Neural-network predictions for possibly hypothetical materials (not simulated directly):

We ran ML-r2SCAN meta-GGA on the boron–sodium anti-site defect pair in sodium tetracyanoborate (NaBC4N4) in No. 215 (charge: 0) and found that its defect formation energy E_form of a closely spaced antisite pair is 6.26 eV.

We ran ML-r2SCAN meta-GGA on the germanium–tantalum anti-site defect pair in tantalum digermanide (TaGe2) in No. 191 (charge: 0) and found that its defect formation energy E_form of a closely spaced antisite pair is 3.47 eV.

When Au and La on each other's sites in LaAuO3 in R-3c (charge: 0) is calculated with ML-r2SCAN meta-GGA, the defect formation energy E_form of a closely spaced antisite pair is 3.60 eV.

When F and La on each other's sites in CaLaF5 in C2/c (charge: 0) is calculated with ML-r2SCAN meta-GGA, the defect formation energy E_form of a closely spaced antisite pair is 5.74 eV.

We ran ML-r2SCAN meta-GGA on the cobalt–germanium anti-site defect pair in Co13Fe13Ge6 in No. 194 (charge: 0) and found that its defect formation energy E_form of a closely spaced antisite pair is 0.08 eV.

When the copper–aluminum anti-site defect pair in AlCuSc in No. 74 (charge: 0) is calculated with ML-r2SCAN meta-GGA, the defect formation energy E_form of a closely spaced antisite pair is 0.44 eV.

When the arsenic–germanium anti-site defect pair in germanium diarsenide (GeAs2) in No. 55 (charge: 0) is calculated with ML-r2SCAN+rVV10, the defect formation energy E_form of a closely spaced antisite pair is 0.70 eV.

We ran ML-r2SCAN meta-GGA on the hafnium–niobium anti-site defect pair in NbHfN2 in No. 166 (charge: 0) and found that its defect formation energy E_form of a closely spaced antisite pair is -0.29 eV.

When the niobium–vanadium anti-site defect pair in V2Nb2SrO11 in No. 166 (charge: 0) is calculated with ML-r2SCAN meta-GGA, the defect formation energy E_form of a closely spaced antisite pair is 1.64 eV.

When the oxygen–titanium anti-site defect pair in titania (TiO2) in No. 74 (charge: 0) is calculated with ML-r2SCAN meta-GGA, the defect formation energy E_form of a closely spaced antisite pair is 9.83 eV.

We ran ML-r2SCAN meta-GGA on Ge and Rh on each other's sites in RhGe in Pnma (charge: 0) and found that its defect formation energy E_form of a closely spaced antisite pair is 3.07 eV.

When Cu and Sr on each other's sites in ScCu4Sr in F-43m (charge: 0) is calculated with ML-r2SCAN meta-GGA, the defect formation energy E_form of a closely spaced antisite pair is 1.80 eV.

We ran ML-r2SCAN meta-GGA on the calcium–lutetium anti-site defect pair in Lu2CaO4 in No. 62 (charge: 0) and found that its defect formation energy E_form of a closely spaced antisite pair is 0.86 eV.

When the manganese–gold anti-site defect pair in AuMnTe4 in No. 10 (charge: 0) is calculated with ML-r2SCAN meta-GGA, the defect formation energy E_form of a closely spaced antisite pair is 0.24 eV.

When the bismuth–arsenic anti-site defect pair in Ge3Bi3AsPd3S15 in No. 15 (charge: 0) is calculated with ML-r2SCAN+rVV10, the defect formation energy E_form of a closely spaced antisite pair is 0.32 eV.

We ran ML-r2SCAN meta-GGA on the tellurium–platinum anti-site defect pair in Pt2Te in No. 12 (charge: 0) and found that its defect formation energy E_form of a closely spaced antisite pair is 2.30 eV.